Surrogate-model predictions

Compound	Case	Method	Result
Si	interstitial Fe atom paired with an interstitial vanadium atom	ML-estimated HSE06	binding energy (positive if they attract) (Fe_i(0) + vanadium_i(+1) → Fe_i–vanadium_i(+1)) 0.66 eV
monoclinic HfO₂	P–Li complex (P_Hf–Liᵢ)	estimated HSE06	binding energy (positive if they attract) (P_Hf(-3) + Li_i(+1) → P_Hf–Li_i(-2)) 1.93 eV